ML-r²SCAN + spin-orbit coupling gives Y2CdCu3B15O30 (Cm) a bandgap (r2SCAN, SOC included) of 1.0 eV.
ML-r²SCAN + spin-orbit coupling predicts that V4Se3Cl2 (C2/m) has a bandgap (r2SCAN, SOC included) of 1.2 eV.
ML-r²SCAN + spin-orbit coupling predicts that Ag2In2TeAs3 (C2) has a bandgap (r2SCAN, SOC included) of 0.1 eV.
ML-r²SCAN + spin-orbit coupling gives Lu(OH)2Cl (P21/m) a bandgap (r2SCAN, SOC included) of 5.3 eV.
ML-r²SCAN + spin-orbit coupling gives Ta9O21(PO4) (I-4) a bandgap (r2SCAN, SOC included) of 3.3 eV.
ML-r²SCAN + spin-orbit coupling gives CsTlBr3 (R-3) a bandgap (r2SCAN, SOC included) of 0.7 eV.
ML-r²SCAN + spin-orbit coupling gives C38H28Cl2O8 (P-1) a bandgap (r2SCAN, SOC included) of 2.3 eV.
ML-r²SCAN + spin-orbit coupling predicts that C17H18O4Te (P21) has a bandgap (r2SCAN, SOC included) of 3.4 eV.